Approximate values: calculated results with some random noise added.

With exchange and correlation described by approximate r2SCAN+rVV10, the work of interfacial separation for the α-Cr₂O₃(0001)/trigonal BaMg₂Sb₂(0001) interface is about 2.1 J/m2.
In the case of the cubic CoSi₂(111)/cubic Si(111) interface (remark: this method failed a lab check: work of separation), the work of interfacial separation from approximate r2SCAN+rVV10 is about 3.08 J/m2.
For the work of interfacial separation of the rhombohedral Bi(0001)/zinc-blende BeTe(110) interface (remark: this method failed a lab check: work of separation), approximate r2SCAN+rVV10 yields 0.00 J/m2.
The approximate r2SCAN+rVV10 data give the work of interfacial separation for the rhombohedral LaCuO₃(011̄2)/hexagonal Hf₃Al₃C₅(0001) interface as 6.1 J/m2.
Approximate r2SCAN+rVV10 | the trigonal Pr₂O₂Se(0001)/cubic SrF₂(111) interface | work of interfacial separation | 1.38 J/m2
The approximate r2SCAN+rVV10 data give the work of interfacial separation for P63mc ZnO(11-20) on Cm ScAl3N4(010) [wurtzite (11-20)] as 3.95 J/m2.
As for the cubic ScAs(100)/L-Mg₂NF(001) interface (remark: this method failed a lab check: work of separation), the work of interfacial separation with approximate r2SCAN+rVV10 comes out at 1.4 J/m2.
Property: work of interfacial separation; system: the tetragonal Mo₃B₂(110)/cubic La(110) interface; approximate r2SCAN+rVV10 value: 3.60 J/m2.
Modelling the cubic Ho₂O₃(110)/InSe(0001) [P6₃/mmc] interface with approximate r2SCAN+rVV10, one finds that the work of interfacial separation is 0.4 J/m2.
Approximate r2SCAN+rVV10 work of interfacial separation for the rutile RuO₂(110)/cubic Li₃Sb(110) interface (remark: this method failed a lab check: work of separation): about 2.81 J/m2.
As for the palmierite-type Ba₃V₂O₈(011̄2)/orthorhombic SrZrO₃(001) interface, the work of interfacial separation with approximate r2SCAN+rVV10 comes out at about 1.31 J/m2.
